Machine-learning estimates, not calculations

Ta on Hf's site next to interstitial Na in monoclinic HfO2 (P21/c) was studied in ML-estimated HSE06 (remark: shallow levels aren't counted), where its +2/+1 thermodynamic level (from VBM) equals 4.25 eV.